Estimated by a model fitted to DFT

Task: estimate the ML-estimated r2SCAN+rVV10 result for P6/mmm NbB₂(101̄1) on a P4₂/mnm TiO₂(110) substrate (remark: this method failed a lab check: work of separation).
Answer: work of separation W_sep 1.05 J/m²

Q: What does ML-estimated r2SCAN+rVV10 give for I4/mcm Ir₃Si(101) on a F4̄3m CdTe(111)B substrate (remark: this method failed a lab check: work of separation)?
A: The work of separation W_sep is 1.79 J/m².

Task: estimate the ML-estimated r2SCAN+rVV10 result for P6/mmm ThIr₅(0001) on a Fm3̄m YB₁₂(111) substrate.
Answer: work of separation W_sep 6.64 J/m²

Task: estimate the ML-estimated r2SCAN+rVV10 result for Pm3̄m PrB₆(111) on a R3̄m SmSI(0001) substrate (remark: this method failed a lab check: work of separation).
Answer: work of separation W_sep 0.29 J/m²

Task: estimate the ML-estimated r2SCAN+rVV10 result for Fd-3m LiGa(111) on Fm-3m InTe(111).
Answer: work of separation W_sep 1.2 J/m²

Q: What does ML-estimated r2SCAN+rVV10 give for Pm3̄m LaZn(110) on a F4̄3m CdSe(110) substrate (remark: this method failed a lab check: work of separation)?
A: The work of separation W_sep is 1.52 J/m².

Q: What does ML-estimated r2SCAN+rVV10 give for Pnma IrSi(101) on a Pm3̄n V₃Si(100) substrate?
A: The work of separation W_sep is 4.46 J/m².

Task: estimate the ML-estimated r2SCAN+rVV10 result for P2₁/m HfTe₃(001) on a Fm3̄m NbN(100) substrate.
Answer: work of separation W_sep 1.09 J/m²

Task: estimate the ML-estimated r2SCAN+rVV10 result for Pm3̄m VRh₃(100) on a P6/mmm ScB₂(0001) substrate.
Answer: work of separation W_sep 6.24 J/m²

Task: estimate the ML-estimated r2SCAN+rVV10 result for Fm-3m Co2FeSi(111) on Pm-3m Ti3InN(111).
Answer: work of separation W_sep 4.5 J/m²

Task: estimate the ML-estimated r2SCAN+rVV10 result for P6₃/mcm Hf₅Al₃N(101̄0) on a F4̄3m GaAs(110) substrate (remark: this method failed a lab check: work of separation).
Answer: work of separation W_sep 2.08 J/m²

Task: estimate the ML-estimated r2SCAN+rVV10 result for Cmcm NbB(010) on a Pmc2₁ AlInN₂(010) [wurtzite (10-10)] substrate (remark: this method failed a lab check: work of separation).
Answer: work of separation W_sep 3.23 J/m²

Q: What does ML-estimated r2SCAN+rVV10 give for I4/mcm Hf₂Ge(112) on a P6/mmm FeSn(101̄0) substrate?
A: The work of separation W_sep is 3 J/m².

Q: What does ML-estimated r2SCAN+rVV10 give for P6₃/mcm Nb₅N₆(0001) on a Pnma GeSe(100) substrate (remark: this method failed a lab check: work of separation)?
A: The work of separation W_sep is 1.78 J/m².

Task: estimate the ML-estimated r2SCAN+rVV10 result for Fm-3m Ba2MgWO6(111) on P42/m La2Pd2O5(110).
Answer: work of separation W_sep 2.08 J/m²

Q: What does ML-estimated r2SCAN+rVV10 give for I4₁md TaP(001) on a P6₃/mmc SrAgP(101̄0) substrate (remark: this method failed a lab check: work of separation)?
A: The work of separation W_sep is 2.27 J/m².